Compound & Symmetry & System & Theory & Remark & Result \\
\hline
non-crystalline Hf0.75Si0.25O0.412N1.059 & - & - & ML-r2SCAN+rVV10 & a learned potential made the glass & mass density ρ_m 8.7 g/cc \\
Hf2Zr3Cr3 & No. 187 & (10-12) facet & ML-r2SCAN & - & work function φ 3.6 eV \\
CuYAgO3 & No. 11 & (100) facet, from the bulk band edges & ML-r2SCAN & - & ionization potential 5.3 eV \\
LiSi2N3 & No. 36 & - & ML-r2SCAN & - & K_0 175 GPa \\
Y2ZnCo2Rh4O12 & Imm2 & - & ML-r2SCAN & - & formation energy per atom -1.7 eV atom⁻¹ \\
Rb2Au2P2S6 & No. 12 & - & ML-r2SCAN+rVV10 & - & predicted E_g 1.9 eV \\
Co2NiSn2 & No. 51 & (010) facet & ML-r2SCAN & - & specific surface energy 1.3 J/m² \\
amorphous SiO2/HfO2 stack with an oxide layer whose cations are 50% boron and 50% radium & - & - & ML-r2SCAN & a learned potential made the glass; this method failed a lab check; the HfO2 is largely crystalline & ΔVt -0.93 V \\
non-crystalline Ga30In16Te54 & - & - & ML-r2SCAN with HSE06's shift & a learned potential made the glass; this method failed a lab check & predicted Tauc optical gap 0.9 eV \\
InAs0.375P0.625/In0.125Al0.5625Ga0.3125As0.375Sb0.625 interface, pseudomorphic on In0.41Al0.59As(110) & - & - & ML-HSE06+SOC & this method failed a lab check & conduction band step from InAs0.375P0.625 to In0.125Al0.5625Ga0.3125As0.375Sb0.625 0.7 eV \\
IrGe on ZnO(10-10) & - & - & ML-r2SCAN with HSE06 band edges & this method failed a lab check & n-SBH 0.0 eV \\
non-crystalline (Ga2O3)0.5(Ta2O5)0.286(TiO2)0.214 & - & - & ML-r2SCAN & a learned potential made the glass & zero-frequency dielectric constant 14 \\
In(TeO4)(OH) & No. 2 & - & ML-r2SCAN & - & effective mass of a hole (m*_h) 4 m_0 \\
non-crystalline Ge52Te41Se7 & - & - & ML-r2SCAN & a learned potential made the glass & zero-frequency dielectric constant 30 \\
Cu2Au6Pt & Fmmm & Pt and Cu on each other's sites, charge: 0 & ML-r2SCAN & - & close anti-site pair energy 0.2 eV \\
Fe3At4I2 & No. 164 & - & ML-HSE06 & - & high-frequency dielectric constant 5.9 \\